Ga7InAs8 (space group P212121), In and Ga on each other's sites, charge: 0 by ML-r²SCAN => ΔE for site exchange of a nearby atom pair -0.06 eV
monoclinic BaNd₂Mn₂La₇ (space group C2), interchange of one Ba atom and one Nd atom, charge: 0 by ML-r2SCAN+U => ΔE for site exchange of a nearby atom pair -0.06 eV
monoclinic ZnFe₄Mo₇O₂₈ (space group C2), interchange of one Mo atom and one Fe atom, charge: 0 by ML-r2SCAN+U => ΔE for site exchange of a nearby atom pair 2.47 eV
orthorhombic CaLa₂O₄ (space group Pnma), interchange of one La atom and one Ca atom, charge: 0 by ML-r²SCAN => ΔE for site exchange of a nearby atom pair 0.19 eV
Ba7Sr2Zn4Cu3P11 (space group P4/nmm), Cu and P on each other's sites, charge: 0 by ML-r2SCAN+rVV10 => ΔE for site exchange of a nearby atom pair 1.27 eV
ScPd2Tl (space group Fm-3m), Tl and Sc on each other's sites, charge: 0 by ML-r²SCAN => ΔE for site exchange of a nearby atom pair 1.06 eV
tetragonal AgMnAsS₃ (space group P4₃22), interchange of one S atom and one Mn atom, charge: 0 by ML-r²SCAN => ΔE for site exchange of a nearby atom pair 2.91 eV
Cu2Ti3O8 (space group C2/m), Ti and Cu on each other's sites, charge: 0 by ML-r2SCAN+U => ΔE for site exchange of a nearby atom pair 0.98 eV
rhombohedral InBSb₂ (space group R3m), interchange of one B atom and one In atom, charge: 0 by ML-r2SCAN+rVV10 => ΔE for site exchange of a nearby atom pair 1.35 eV
triclinic Li₄NiSi₂S₇ (space group P1), interchange of one Li atom and one Ni atom, charge: 0 by ML-r²SCAN => ΔE for site exchange of a nearby atom pair 0.34 eV
orthorhombic Mg₃PdGa (space group Pmmn), interchange of one Pd atom and one Mg atom, charge: 0 by ML-r²SCAN => ΔE for site exchange of a nearby atom pair 1.21 eV
tetragonal Ba₂RhO₄ (space group I4₁/acd), interchange of one Rh atom and one Ba atom, charge: 0 by ML-r²SCAN => ΔE for site exchange of a nearby atom pair 5.16 eV